{"compound": "CaH2S2O8 (101) surface", "space_group": "P-1, No. 2", "system": "from the bulk band edges", "method": "ML-r2SCAN+rVV10", "ionization potential [eV]": 8.24}